1. SrTbCuS3 (space group Pnma): ML-DD-r2SCANH with spin-orbit coupling (remark: 4f levels left out) estimated band-gap energy 2.4 eV
2. Sc3Pt13 (space group P4/mmm): ML-r2SCAN, quasi-harmonic to first order average linear CTE at 300 K (r2SCAN) 9 ×10⁻⁶ K⁻¹